Estimates for ideal, clean interfaces

C2221 Y3TaO7(010) on I-4 ZnGa2S4(100) by estimated r2SCAN+rVV10 -> work of separation 0.98 J/m²
P63/mmc Hf(10-10) on Pm-3m YbIn(100) by estimated r2SCAN+rVV10 -> work of separation 2.85 J/m²